CuAl3As2S2 (space group P-4m2), (114) surface by ML-r2SCAN -> adsorption energy of O by r2SCAN 0.0 eV
orthorhombic GaHf6Ba2P4S10 (space group Pmm2), (1 2 1)-oriented surface by ML-RPBE -> adsorption energy of N by RPBE 0.1 eV
trigonal InFeTc (space group P3m1), (11-20)-oriented surface by ML-RPBE -> adsorption energy of C by RPBE 1.8 eV
hexagonal tantalum monophosphide (TaP) (space group P-62m), (11-21)-oriented surface by ML-RPBE -> adsorption energy of H by RPBE -0.8 eV
NdRu2O5 (space group C2/c), (201) surface by ML-BEEF-vdW, on RPBE's structures -> adsorption energy of CO by BEEF-vdW -2.0 eV
trigonal NaSb4Te7 (space group P-3m1), (21-30)-oriented surface by ML-RPBE -> adsorption energy of N by RPBE 1.8 eV
rhombohedral stannous telluride (SnTe) (space group R3), (2-1-13)-oriented surface by ML-r2SCAN -> adsorption energy of H by r2SCAN 0.8 eV
BaS (space group F-43m), (331) surface by an ML model of the study of adsorption in HSE06+D4 (starting from r2SCAN+rVV10's structures) -> adsorption energy of CO by HSE06+D4 -0.4 eV
trigonal Lu4Y2C3S3 (space group P-3m1), (01-14)-oriented surface by ML-BEEF-vdW, on RPBE's structures -> adsorption energy of H by BEEF-vdW -0.6 eV
rhombohedral lutetium sesquisulfide (Lu2S3) (space group R-3c), (0001)-oriented surface by ML-RPBE -> adsorption energy of N by RPBE 2.2 eV
Y4SbTe3 (space group P-3m1), (10-10) surface by ML-RPBE -> adsorption energy of N by RPBE -0.9 eV
monoclinic RuPa2Ca8N10 (space group P2_1), (1 0 -1)-oriented surface by ML-RPBE -> adsorption energy of O by RPBE -0.2 eV
monoclinic Ru4IrCo2Mn (space group Pm), (1 1 0)-oriented surface by ML-RPBE -> adsorption energy of C by RPBE 1.3 eV
ZrNi3Pd2 (space group P6/mmm), (10-10) surface by an ML model of the study of adsorption in HSE06+D4 (starting from r2SCAN's structures) -> adsorption energy of N by HSE06+D4 -1.6 eV
TiRhP (space group Pnma), (210) surface by ML-RPBE -> adsorption energy of N by RPBE -0.2 eV
V4SrTe3 (space group Cmmm), (201) surface by an ML model of the study of adsorption in HSE06 (starting from r2SCAN's structures) -> adsorption energy of H by HSE06 -0.3 eV